Values estimated by a neural network (not first-principles results).

Q: What does ML-r²SCAN+rVV10 give for H5O10Sb3(01-1) in P-1?
A: The ionisation energy is 7.6 eV.

Q: What does ML-r²SCAN+rVV10 give for AgBiSr2(111) in Fm-3m?
A: The ionisation energy is 2.7 eV.

Q: What does ML-r²SCAN+rVV10 give for InMg2N4Nb(102) in I-42m?
A: The ionisation energy is 4.4 eV.

Task: estimate the ML-r²SCAN+rVV10 result for AgFeN4S2(010) in Pc.
Answer: ionisation energy 5.5 eV

Q: What does ML-r2SCAN give for Cu2InS3SrTe2Tm(001) in P-1 (remark: 4f levels left out)?
A: The ionisation energy is 5.1 eV.

Task: estimate the ML-r2SCAN result for Ba6N2S3(11-20) in R-3c.
Answer: ionisation energy 2.8 eV

Q: What does ML-r²SCAN+rVV10 give for ordered K0.5Na0.5MgZnAlS4(211) in P-42c?
A: The ionisation energy is 5.5 eV.

Task: estimate the ML-r2SCAN result for As4BeCa2Zn3(22-1) in C2/m.
Answer: ionisation energy 4.1 eV

Task: estimate the ML-r2SCAN result for the (011) surface of BaH6F8 in C2221.
Answer: ionisation energy 9.2 eV

Q: What does ML-r2SCAN give for the (010) facet of sodium metavanadate (NaVO3) in Pma2?
A: The ionisation energy is 7.2 eV.

Task: estimate the ML-r2SCAN result for AlFe3O6(11-20) in R-3.
Answer: ionisation energy 5.9 eV

Task: estimate the ML-r²SCAN+rVV10 result for the (0001) surface of ReB2S4 in R-3m.
Answer: ionisation energy 5.3 eV

Task: estimate the ML-r²SCAN+U+rVV10 result for the (010) facet of chromium tantalate (CrTaO4) in Cmcm.
Answer: ionisation energy 6.7 eV

Task: estimate the ML-r2SCAN result for the (010) surface of LiSmW2O8 in P2/c (remark: 4f levels left out).
Answer: ionisation energy 7.8 eV

Q: What does ML-r2SCAN give for ordered KAlTe1.5S0.5(111) in C2?
A: The ionisation energy is 4.8 eV.

Task: estimate the ML-r²SCAN+D4 result for AsHO(001) in P2_12_12_1.
Answer: ionisation energy 5.8 eV

Task: estimate the ML-r2SCAN result for Ba7O16V(010) in Cm.
Answer: ionisation energy 3.7 eV

Task: estimate the ML-r²SCAN+rVV10 result for BiLiO2(100) in P4_12_12.
Answer: ionisation energy 5.2 eV

Q: What does ML-r2SCAN give for BiO6SbSr2(100) in C2/m?
A: The ionisation energy is 4.4 eV.

Q: What does ML-r2SCAN give for As2S2Sr5(001) in Pnma?
A: The ionisation energy is 2.8 eV.

Task: estimate the ML-r²SCAN+rVV10 result for the (111) facet of barium fluoride (BaF2) in Fm-3m.
Answer: ionisation energy 7.7 eV

Q: What does ML-r2SCAN give for the (011) surface of KCuTe2Cl6 in Pcca?
A: The ionisation energy is 5.8 eV.

Task: estimate the ML-r2SCAN result for AsO4Rh(110) in Imma.
Answer: ionisation energy 6.4 eV

Task: estimate the ML-r2SCAN result for C9H10N4O2(1-10) in P-1.
Answer: ionisation energy 5.6 eV